A fitted model's guesses for real and hypothetical materials.

crystal & method & remark & formation energy [eV per atom] \\
\hline
Fe$_{59}$Mo$_{16}$P$_{18}$C$_{7}$ glass (at.%) & ML-DFT-r2SCAN & a learned potential made the glass & 0.00 \\